Estimates for ideal, clean interfaces

Pb(111) [Fm-3m] grown on Ti2AlC(0001) [P63/mmc] | ML-r2SCAN+rVV10 | work of separation W_sep 2.7 J/m^2
P63/mmc ScTe(10-10) on Pnma SrY2O4(100) | ML-r2SCAN+rVV10 (remark: this method failed a lab check: work of separation) | work of separation W_sep 0.5 J/m^2
Pnnm CuSe2(010) on Pnma PtGe(011) | ML-r2SCAN+rVV10 | work of separation W_sep 0.7 J/m^2
Ti3AlN(100) [Pm-3m] grown on CaSnO3(010) [Pnma] | ML-r2SCAN+rVV10 (remark: this method failed a lab check: work of separation) | work of separation W_sep 3.4 J/m^2
Pb(111)–VB(111) (CrB structure) interface | ML-r2SCAN+rVV10 (remark: this method has passed no lab check, and failed one on pairs that react) | work of separation W_sep 1.7 J/m^2
Bi(0001) on Al2O3(01−12) (corundum structure) | ML-r2SCAN+rVV10 (remark: this method failed a lab check: a work of adhesion's change between two substrates) | work of separation W_sep 0.4 J/m^2
Ca(100) [Fm-3m] grown on ScPt(111) [Pm-3m] | ML-r2SCAN+rVV10 | work of separation W_sep 2.4 J/m^2
Nb3Pt(111) [Pm-3n] grown on Ta2C(01-11) [P-3m1] | ML-r2SCAN+rVV10 | work of separation W_sep 4 J/m^2